Estimates, from a fitted model

Columns: ML-estimated enthalpy of formation ΔH_f [eV/atom]; ML-estimated melting point [K]; ML-estimated Debye temperature [K]
Eu2Ge2O7 | -2.72 1800 386
SCo$_2$ | -0.32 1300 420
Ge0.93Sc0.07O2 | -2.05 1500 478
NaI$_2$ | -0.93 560 113
Rb3DyCu3SCl10 | -1.61 670 179
SiPdSe (Pca2$_1$, No. 29) | -0.55 1300 342
LaNi$_2$F$_7$ | -3.07 1400 384
K$_3$PO$_4$ | -2.52 1300 339
Gd$_3$Y$_{11}$SeO$_{20}$ | -3.87 2400 435
Sc5Ge3 | -0.96 2300 427
Dy$_3$Fe$_6$Si$_2$ (Im-3m, No. 229) | -0.40 1600 340
Cu$_{12}$As$_4$Se$_{13}$ | -0.19 820 177
As$_2$S$_2$O$_3$ | -0.87 480 219
K$_2$Ru$_2$O$_4$ | -1.33 1400 351
Ca3O5 | -2.51 1800 546
HoZn$_2$I$_7$ | -1.04 760 117
Bi$_2$S$_2$Se | -0.32 990 191
Li3CoN2 | -0.49 1200 548
Er$_3$Ga$_{11}$ | -0.47 1100 262
TbBr$_3$O$_6$ | -0.98 730 220
Cl$_6$GdNaRb$_2$ | -2.43 1000 200
NiRh$_3$ | 0.00 1900 459
La2Sn2S7 | -1.45 1400 287
CaNNa | -0.53 1200 469
Pd$_{51}$P$_{14}$ (P6/m, No. 175) | -0.44 1300 233
RbFe(SeO$_4$)$_2$ | -1.22 940 293
Se0.96Te0.04 | 0.02 510 153
Ga(SO$_4$)F | -1.98 980 499
FeRh$_6$O$_3$ | -0.47 1500 341
CuNb$_2$F$_{12}$ | -2.96 630 257
LiS$_3$ | -0.59 560 289
Be3As2 | -0.28 1800 495